Surrogate-model predictions

{"compound": "monoclinic HfO2", "system": "Sc on Hf's site next to Te on O's site", "method": "estimated HSE06", "binding energy (attraction positive) for Sc_Hf(-1) + Te_O(+4) → Sc_Hf–Te_O(+3) [eV]": 1.82}
{"compound": "monoclinic ZrO2", "system": "nearest-neighbour pair of an interstitial N atom and La at a site normally held by Zr", "method": "ML-HSE06", "fixed-charge binding energy (q = +1) [eV]": 0.79}